Surrogate-model predictions

At the surrogate r²SCAN+rVV10 level, Im-3m Fe(100) on Fm-3m LiBr(110) (remark: this method failed a lab check: work of separation) shows a work of separation of 0.55 J/m².
According to surrogate r²SCAN+rVV10, the tetragonal YB4(100)/rhombohedral PdCoO2(01-15) interface has a work of separation of 3.26 J/m².
At the surrogate r²SCAN+rVV10 level, the face-centered cubic Rh(110)/rhombohedral RbSmO2(10-14) interface (remark: this method failed a lab check: work of separation) shows a work of separation of 1.51 J/m².
At the surrogate r²SCAN+rVV10 level, Pnnm CrB4(101) on Cmcm YGe3(010) shows a work of separation of 3.09 J/m².